Machine-learning estimates, not calculations

We ran ML-estimated r2SCAN+rVV10 on Ir(111) in contact with LaPO$_4$(010) (remark: this method failed a lab check: a work of adhesion's change between two substrates) and found that its work of separation is 0.72 J/m2.

We ran ML-estimated r2SCAN+rVV10 on Fm-3m Al(100) on Pm-3n Mo3Ge(110) and found that its work of separation is 4.58 J/m2.

We ran ML-estimated r2SCAN+rVV10 on ferroelectric orthorhombic ZrO$_2$(100) covered by hexagonal ZnO(10-10) and found that its work of separation is 1.59 J/m2.

When trigonal MgBe$_2$N$_2$(0001) covered by cubic Mo$_3$Ge(100) is calculated with ML-estimated r2SCAN+rVV10 (remark: this method failed a lab check: work of separation), the work of separation is 1.38 J/m2.

We ran ML-estimated r2SCAN+rVV10 on monoclinic Pt$_3$Si(10-1) covered by L10 MnPt(110) and found that its work of separation is 3.34 J/m2.

We ran ML-estimated r2SCAN+rVV10 on hexagonal Mo$_2$GaC(0001) covered by tetragonal TiGa$_3$(112) and found that its work of separation is 4.26 J/m2.

We ran ML-estimated r2SCAN+rVV10 on I41/amd Sn(100) on Pn-3m Cu2O(110) (remark: this method failed a lab check: work of separation) and found that its work of separation is 1.58 J/m2.

When trigonal La$_2$O$_3$(0001) covered by hexagonal NiSb(0001) is calculated with ML-estimated r2SCAN+rVV10 (remark: this method failed a lab check: work of separation), the work of separation is 2.18 J/m2.

When spinel Co$_3$O$_4$(110) covered by tetragonal Ba$_2$CaWO$_6$(112) is calculated with ML-estimated r2SCAN+rVV10, the work of separation is 2.1 J/m2.

When P-3m1 HfTe2(0001) on I4/mcm Hf2Ge(101) is calculated with ML-estimated r2SCAN+rVV10, the work of separation is 1 J/m2.

When hexagonal Mg(0001) covered by cubic AuZn(111) is calculated with ML-estimated r2SCAN+rVV10, the work of separation is 2.29 J/m2.

We ran ML-estimated r2SCAN+rVV10 on Mo(110) in contact with VSi-terminated V$_3$Si(001) (remark: this method has passed no lab check, and failed one on pairs that react) and found that its work of separation is 5.11 J/m2.

When Pd(111) in contact with SnO2-terminated BaSnO$_3$(001) is calculated with ML-estimated r2SCAN+rVV10 (remark: this method failed a lab check: a work of adhesion's change between two substrates), the work of separation is 1.87 J/m2.

We ran ML-estimated r2SCAN+rVV10 on orthorhombic BaAg$_2$(011) covered by cubic ScPt(110) and found that its work of separation is 1.48 J/m2.

We ran ML-estimated r2SCAN+rVV10 on P6322 Ni3N(0001) on R-3m NaErS2(0001) (remark: this method failed a lab check: work of separation) and found that its work of separation is 0.58 J/m2.

When cubic Mg$_2$Sn(111) covered by trigonal SiO$_2$(01-11) is calculated with ML-estimated r2SCAN+rVV10, the work of separation is 1.25 J/m2.

When cubic MgAg(111) covered by bcc V(110) is calculated with ML-estimated r2SCAN+rVV10, the work of separation is 2.77 J/m2.

We ran ML-estimated r2SCAN+rVV10 on P-3m1 Pr2O3(0001) on P63mc CdBr2(0001) and found that its work of separation is 0.48 J/m2.

When hexagonal K$_3$P(10-10) covered by cubic NiMnSb(110) is calculated with ML-estimated r2SCAN+rVV10 (remark: this method failed a lab check: work of separation), the work of separation is 0.75 J/m2.

We ran ML-estimated r2SCAN+rVV10 on cubic LuMg(100) covered by NaTl-type LiGa(111) and found that its work of separation is 1.89 J/m2.

We ran ML-estimated r2SCAN+rVV10 on hexagonal TaSi$_2$(0001) covered by cubic RuAl(100) and found that its work of separation is 5.98 J/m2.

We ran ML-estimated r2SCAN+rVV10 on fcc Au(100) covered by trigonal Ti$_2$O(01-11) and found that its work of separation is 3.16 J/m2.

We ran ML-estimated r2SCAN+rVV10 on cubic AuZn(110) covered by CsCl-type LiTl(100) and found that its work of separation is 1.75 J/m2.

When rhombohedral MnTiO$_3$(10-14) covered by cubic ZrB$_{12}$(110) is calculated with ML-estimated r2SCAN+rVV10 (remark: this method failed a lab check: work of separation), the work of separation is 2.4 J/m2.